Task: estimate the ML-r2SCAN result for the (170) surface of VPdGa2 (space group Cmcm).
Answer: work function 4.41 eV